Neural-network predictions (not calculations).

With ML-DFT-r2SCAN, we obtain for Pd₅FeP (102) [P4/mmm, no. 123] a γ_surf of 1.59 J/m².